Machine-learning estimates, not calculations

According to ML-HSE06, one Ni atom in an interstitial position and interstitial H side by side in rock-salt MgO has an energy released by the reaction H_i(+1) + Ni_i(+1) → H_i–Ni_i(+2) of -0.21 eV.